Estimates for ideal, clean interfaces

At the surrogate r2SCAN+rVV10 level, rutile-type RuO2(110) deposited on orthorhombic SrSn(010) shows a work of separation W_sep of 1.91 J m-2.
At the surrogate r2SCAN+rVV10 level, P42/mnm TiO2(110) on P-4m2 HgCdTe2(112) [zincblende (110)] shows a work of separation W_sep of 0.48 J m-2.
At the surrogate r2SCAN+rVV10 level, Fm-3m InTe(110) on F-43m CuI(100) (remark: this method failed a lab check: work of separation) shows a work of separation W_sep of 0.56 J m-2.
At the surrogate r2SCAN+rVV10 level, hexagonal HfB2(0001) deposited on cubic ZrB12(100) shows a work of separation W_sep of 5.44 J m-2.
According to surrogate r2SCAN+rVV10, trigonal SrZn2P2(0001) deposited on orthorhombic CaH2(001) has a work of separation W_sep of 0.99 J m-2.
According to surrogate r2SCAN+rVV10, face-centered cubic Rh(111) deposited on 1:2 ordered perovskite Ba3MgNb2O9(01-11) (remark: this method failed a lab check: work of separation) has a work of separation W_sep of 1.59 J m-2.
According to surrogate r2SCAN+rVV10, P4/mmm CuAu(101) on R-3m Ca2AsI(10-14) (remark: this method failed a lab check: work of separation) has a work of separation W_sep of 1.21 J m-2.
At the surrogate r2SCAN+rVV10 level, I4/mcm V5Si3(100) on F-43m InSb(110) (remark: this method failed a lab check: work of separation) shows a work of separation W_sep of 2.51 J m-2.
According to surrogate r2SCAN+rVV10, Be(0001)/TiO2-ended BaTiO3(001) (remark: this method failed a lab check: a work of adhesion's change between two substrates) has a work of separation W_sep of 1.31 J m-2.
According to surrogate r2SCAN+rVV10, rhombohedral CdCN2(01-12) deposited on monoclinic HfZrO4(001) [ferroelectric hafnia (100)] has a work of separation W_sep of 0.99 J m-2.
At the surrogate r2SCAN+rVV10 level, P63/mmc La(0001) on Im-3m Ta(100) shows a work of separation W_sep of 2.76 J m-2.
At the surrogate r2SCAN+rVV10 level, Cu3Au-type NbIr3(100) deposited on hexagonal Zr5Si3(10-10) shows a work of separation W_sep of 5.87 J m-2.